Estimated by a model fitted to DFT

NiTe2(0001)/BaCu2O2(112) interface
functional: estimated r2SCAN+rVV10
remark: this method failed a lab check: work of separation
work of separation per unit area: 0.68 J m-2

Hf2Si(211)/RbCl(100) interface
functional: estimated r2SCAN+rVV10
remark: this method failed a lab check: work of separation
work of separation per unit area: 0.52 J m-2

P-3m1 HfS2(0001) on P212121 BaGeO3(001)
functional: estimated r2SCAN+rVV10
work of separation per unit area: 0.29 J m-2

Pm-3m Cu3Au(100) on Pnma CsPbBr3(010)
functional: estimated r2SCAN+rVV10
remark: this method failed a lab check: work of separation
work of separation per unit area: 0.89 J m-2

ThN(110)/Zr(10-11) interface
functional: estimated r2SCAN+rVV10
work of separation per unit area: 2.86 J m-2

BaPd(010)/TiRe(111) interface
functional: estimated r2SCAN+rVV10
work of separation per unit area: 1.95 J m-2

Ta(110)/WB(110)
functional: estimated r2SCAN+rVV10
remark: this method has passed no lab check, and failed one on pairs that react
interface separation energy: 4.97 J m-2

W2C(010)/YGe(010) interface
functional: estimated r2SCAN+rVV10
work of separation per unit area: 3.31 J m-2

ScNi2(110)/Ti5Si4(001) interface
functional: estimated r2SCAN+rVV10
work of separation per unit area: 4.17 J m-2

TiTe2(0001)/TiRe(110) interface
functional: estimated r2SCAN+rVV10
work of separation per unit area: 2 J m-2

ErNiSb(110)/K3AuO(110) interface
functional: estimated r2SCAN+rVV10
work of separation per unit area: 0.82 J m-2

Cmcm LaRh(010) on I4/mmm SnF4(001)
functional: estimated r2SCAN+rVV10
remark: this method failed a lab check: work of separation
work of separation per unit area: 3.97 J m-2

Ti(0001)/TiN(001)
functional: estimated r2SCAN+rVV10
remark: this method has passed no lab check, and failed one on pairs that react
interface separation energy: 3.16 J m-2

La(111) on TiSi(110) (FeB structure)
functional: estimated r2SCAN+rVV10
remark: this method has passed no lab check, and failed one on pairs that react
interface separation energy: 2.38 J m-2

hexagonal GaN(10-10)/BaCu2S2(100) interface
functional: estimated r2SCAN+rVV10
work of separation per unit area: 1.55 J m-2

P63/mmc Ti2InN(0001) on Im-3m Nb(110)
functional: estimated r2SCAN+rVV10
work of separation per unit area: 4.7 J m-2

Ag(111)/Nd2O3(01-11) interface
functional: estimated r2SCAN+rVV10
remark: this method failed a lab check: work of separation
work of separation per unit area: 0.84 J m-2

Al(110)/TlInSe2(100) interface
functional: estimated r2SCAN+rVV10
remark: this method failed a lab check: work of separation
work of separation per unit area: 0.5 J m-2

Pnma NdScO3(100) on Pnma SrHfO3(001)
functional: estimated r2SCAN+rVV10
work of separation per unit area: 3.05 J m-2

Pm-3m Ti3InN(111) on P63/mmc K3Bi(0001)
functional: estimated r2SCAN+rVV10
remark: this method failed a lab check: work of separation
work of separation per unit area: 0.86 J m-2

K(100)/Ir2P(110) interface
functional: estimated r2SCAN+rVV10
work of separation per unit area: 1.45 J m-2

Ti2GaN(0001)/K2MgH4(001) interface
functional: estimated r2SCAN+rVV10
remark: this method failed a lab check: work of separation
work of separation per unit area: 0.46 J m-2

I-42d CuBS2(101) on P42/nmc HfO2(001)
functional: estimated r2SCAN+rVV10
work of separation per unit area: 0.84 J m-2

VRh3(100)/Ir3Si4(100) interface
functional: estimated r2SCAN+rVV10
work of separation per unit area: 4.41 J m-2

BaSe(100)/LaCuO2(11-20) interface
functional: estimated r2SCAN+rVV10
work of separation per unit area: 0.57 J m-2

Fm-3m Au(100) on Cmcm Hf3AlN(021)
functional: estimated r2SCAN+rVV10
work of separation per unit area: 4.1 J m-2

Nb3Sn(100)/CaTiO3(010) interface
functional: estimated r2SCAN+rVV10
remark: this method failed a lab check: work of separation
work of separation per unit area: 2.85 J m-2

NaLuS2(10-14)/AlP(110) interface
functional: estimated r2SCAN+rVV10
work of separation per unit area: 0.86 J m-2

Cu(001)/SrO(001)
functional: estimated r2SCAN+rVV10
remark: this method failed a lab check: a work of adhesion's change between two substrates
interface separation energy: 0.98 J m-2

Cu3Sn(021)/Al(100) interface
functional: estimated r2SCAN+rVV10
work of separation per unit area: 2.12 J m-2

Cmcm Nb2B3(010) on Cmcm LaRh(010)
functional: estimated r2SCAN+rVV10
work of separation per unit area: 2.5 J m-2

La4Ti3O12(0001)/CaMg2Sb2(0001) interface
functional: estimated r2SCAN+rVV10
work of separation per unit area: 1.19 J m-2